# Machine-learning estimates for known or invented materials (not first-principles results)

Within ML-r²SCAN+rVV10 shifted to the HSE06 gap, monoclinic Li2 Np1 Rb2 S4 (C2/m, no. 12) is found to have a refractive index at 589 nm of 2.17.

Within ML-r²SCAN shifted to the HSE06 gap, orthorhombic Ba1 F6 Rb1 Rh1 (Imma, no. 74) is found to have a refractive index at 589 nm of 1.61.

Within ML-r²SCAN+rVV10 shifted to the HSE06 gap, monoclinic Br4 Cs1 I1 (C2/c, no. 15) is found to have a refractive index at 589 nm of 2.42.

Within ML-r²SCAN+U+rVV10 shifted to the HSE06 gap, rhombohedral H10 Mg1 O16 Si4 (R3̄, no. 148) is found to have a refractive index at 589 nm of 1.51.

cubic Dy1 Ni1 Sb1 (F4̄3m, no. 216) was studied in ML-r²SCAN shifted to the HSE06 gap, where its refractive index at 589 nm equals 4.65.

Within ML-r²SCAN+U shifted to the HSE06 gap, cubic Ca1 Cr1 F6 (Fm3̄m, no. 225) is found to have a refractive index at 589 nm of 1.48.

Within ML-r²SCAN+rVV10 shifted to the HSE06 gap, rhombohedral Ho1 La1 S4 Tl2 (R3m, no. 160) is found to have a refractive index at 589 nm of 2.75.

Zn2GeS4 (C2/m) was studied in ML-r²SCAN shifted to the HSE06 gap, where its refractive index at 589 nm equals 2.66.

rhombohedral Be2 Br8 Cs1 La1 (R3̄, no. 148) was studied in ML-r²SCAN shifted to the HSE06 gap with spin–orbit coupling, where its refractive index at 589 nm equals 1.80.

Within ML-r²SCAN shifted to the HSE06 gap, orthorhombic Ba2 O2 Sb2 Se3 (Pmmn, no. 59) is found to have a refractive index at 589 nm of 3.77.

monoclinic As1 O3 Rb1 (P2₁/c, no. 14) was studied in ML-r²SCAN shifted to the HSE06 gap, where its refractive index at 589 nm equals 1.62.

monoclinic O6 Sn1 Sr2 Zr1 (P2₁/c, no. 14) was studied in ML-r²SCAN shifted to the HSE06 gap, where its refractive index at 589 nm equals 1.96.